Estimated by a model fitted to DFT

When a Ca2Ta2O7(100)/LiF(100) junction is calculated with ML-estimated r2SCAN+rVV10, the work of separation is 0.3 J/m².
When a LaSn3(111)/MgGeP2(100) junction is calculated with ML-estimated r2SCAN+rVV10 (remark: this method failed a lab check: work of separation), the work of separation is 1.24 J/m².
We ran ML-estimated r2SCAN+rVV10 on a Ti(10-11)/Ti2GaC(0001) junction and found that its work of separation is 4.2 J/m².
We ran ML-estimated r2SCAN+rVV10 on I4/mmm Sr4P2O(101) on Fm-3m NaI(100) and found that its work of separation is 0.52 J/m².